Machine-learning estimates, not calculations

| Formula | Theory | Remark | Work of separation [J/m²] |
|---|---|---|---|
| Al(111) coating on NbN(110) | surrogate r2SCAN+rVV10 | this method has passed no lab check, and failed one on pairs that react | 3.2 |
| BaSe$_{3}$(100)/ZnPdF$_{6}$(0001) stack | surrogate r2SCAN+rVV10 | - | 1.61 |